Estimated by a model fitted to DFT

According to ML-r²SCAN+rVV10, Pm-3m BaMoO3(100) on F-43m InP(110) (remark: this method failed a lab check: work of separation) has an ideal work of separation (W_sep) of 1.05 J m⁻².

According to ML-r²SCAN+rVV10, the trigonal IrGe4(10-11)/rock-salt InTe(100) interface has an ideal work of separation (W_sep) of 0.89 J m⁻².